Output of a DFT surrogate for possibly hypothetical materials.

Calculations on CoFeLaPSb [P4₂/mmc] with ML-DFT (r2SCAN) yield a plasma energy of 2.42 eV.